# Output of a DFT surrogate for known or invented materials

amorphous Si78B22 oxynitride with 30% N by ML-r2SCAN+rVV10 (remark: a learned potential made the glass) → formation energy -2.2 eV/atom
S46Se19Si35 glass by ML-r2SCAN+rVV10 (remark: a learned potential made the glass) → formation energy -0.5 eV/atom